Machine-learning estimates, not calculations

Calculations on an Al2O3(100) [C2/m]/LiAlGe(110) [F-43m] stack with ML-estimated r²SCAN+rVV10 yield an ideal work of separation of 0.47 J m-2.
Calculations on a ZrNi3(10-10) [P6_3/mmc]/Nb5Se4(100) [I4/m] stack with ML-estimated r²SCAN+rVV10 yield an ideal work of separation of 1.62 J m-2.
With ML-estimated r²SCAN+rVV10, we obtain for a Ti3Al(10-10) [P6_3/mmc]/RbLaS2(10-14) [R-3m] stack (remark: this method failed a lab check: work of separation) an ideal work of separation of 1.65 J m-2.
Calculations on a Ni(100) [Fm-3m]/Bi2MoO6(120) [Pca2_1] stack with ML-estimated r²SCAN+rVV10 (remark: this method failed a lab check: work of separation) yield an ideal work of separation of 1.31 J m-2.
Calculations on a PtCoO2(01-12) [R-3m]/Bi2O2Te(103) [I4/mmm] stack with ML-estimated r²SCAN+rVV10 (remark: this method failed a lab check: work of separation) yield an ideal work of separation of 1.14 J m-2.
With ML-estimated r²SCAN+rVV10, we obtain for a NbN(10-10) [P-6m2]/Ta5Ge3(110) [I4/mcm] stack an ideal work of separation of 3.31 J m-2.
Calculations on a TiO(001) [C2/m]/Ag(100) [Fm-3m] stack with ML-estimated r²SCAN+rVV10 yield an ideal work of separation of 1.7 J m-2.
With ML-estimated r²SCAN+rVV10, we obtain for a Zr(10-11) [P6_3/mmc]/MgBe2N2(0001) [P-3m1] stack (remark: this method failed a lab check: work of separation) an ideal work of separation of 1.36 J m-2.
Calculations on a Nb3S4(10-10) [P6_3/m]/YOF(0001) [R-3m] stack with ML-estimated r²SCAN+rVV10 (remark: this method failed a lab check: work of separation) yield an ideal work of separation of 0.83 J m-2.
Calculations on Ta(110) deposited on V-ended A15-structured V3Si(001) with ML-estimated r²SCAN+rVV10 (remark: this method has passed no lab check, and failed one on pairs that react) yield an ideal work of separation of 4.47 J m-2.
With ML-estimated r²SCAN+rVV10, we obtain for Cmcm ScGe(111) on Fm-3m Ni(111) an ideal work of separation of 3.26 J m-2.
Calculations on a Zr9S2(001) [I4_1/amd]/V5Si3(100) [I4/mcm] stack with ML-estimated r²SCAN+rVV10 yield an ideal work of separation of 4.22 J m-2.
With ML-estimated r²SCAN+rVV10, we obtain for Pm-3m YZn(110) on F-43m InP(110) (remark: this method failed a lab check: work of separation) an ideal work of separation of 1.9 J m-2.
Calculations on a Gd2BiO2(001) [I4/mmm]/SrS(100) [Fm-3m] stack with ML-estimated r²SCAN+rVV10 (remark: this method failed a lab check: work of separation) yield an ideal work of separation of 0.91 J m-2.
Calculations on an Ag2SO4(001) [Fddd]/Cu2O(111) [Pn-3m] stack with ML-estimated r²SCAN+rVV10 yield an ideal work of separation of 1.41 J m-2.
Calculations on Ba(110) deposited on ZrO2(101) (tetragonal zirconia type) with ML-estimated r²SCAN+rVV10 (remark: this method failed a lab check: a work of adhesion's change between two substrates) yield an ideal work of separation of 0.96 J m-2.
With ML-estimated r²SCAN+rVV10, we obtain for a GdNbO4(110) [C2/c]/BeO2H2(001) [P2_12_12_1] stack an ideal work of separation of 1.05 J m-2.
Calculations on a NbRu(111) [P4/mmm]/SrTl(110) [Pm-3m] stack with ML-estimated r²SCAN+rVV10 yield an ideal work of separation of 2.56 J m-2.
With ML-estimated r²SCAN+rVV10, we obtain for K(110) on SrO(110) (rock salt structure) (remark: this method failed a lab check: a work of adhesion's change between two substrates) an ideal work of separation of 0.76 J m-2.
Calculations on Cmcm LaRh(001) on I4mm Pb2ZrTiO6(110) [perovskite (100)] with ML-estimated r²SCAN+rVV10 (remark: this method failed a lab check: work of separation) yield an ideal work of separation of 2.09 J m-2.
Calculations on Mo(110) deposited on valentinite-structured Sb2O3(100) with ML-estimated r²SCAN+rVV10 (remark: this method failed a lab check: a work of adhesion's change between two substrates) yield an ideal work of separation of 0.87 J m-2.
With ML-estimated r²SCAN+rVV10, we obtain for Immm Ti3B4(001) on Pnnm CuSe2(001) an ideal work of separation of 3.23 J m-2.
With ML-estimated r²SCAN+rVV10, we obtain for a NbB(001) [Cmcm]/Y2C(0001) [R-3m] stack an ideal work of separation of 2.77 J m-2.
Calculations on a TiAl3(112) [I4/mmm]/Pt2Ge3(100) [Pnma] stack with ML-estimated r²SCAN+rVV10 yield an ideal work of separation of 2.89 J m-2.